LiW2C7 in P-6m2 / ML-r²SCAN / λ at the reflectance dip: 584 nm
BaGdIn2GaAu3 in P-3m1 / ML-r²SCAN / λ at the reflectance dip: 467 nm
Sr2Pd2Pt2P3 in I-4m2 / ML-r²SCAN / λ at the reflectance dip: 478 nm
TiPt6Sn in Fm-3m / ML-r²SCAN / λ at the reflectance dip: 636 nm
Li5Hf3Se8 in R-3m / ML-r²SCAN+rVV10 / λ at the reflectance dip: 578 nm
FeCoRuRh in I4/mmm / ML-r²SCAN / λ at the reflectance dip: 519 nm
Sc4Co2PtZn in R-3m / ML-r²SCAN / λ at the reflectance dip: 469 nm
Bi5IrPd2 in I4/mmm / ML-r²SCAN / λ at the reflectance dip: 487 nm
MgNbRh in P4/nmm / ML-r²SCAN / λ at the reflectance dip: 489 nm
SrTi8Se16 in P-3m1 / ML-r²SCAN+rVV10 / λ at the reflectance dip: 462 nm
MgRhP in P4/nmm / ML-r²SCAN / λ at the reflectance dip: 526 nm
CaLaY2Ni in P4/mmm / ML-r²SCAN / λ at the reflectance dip: 509 nm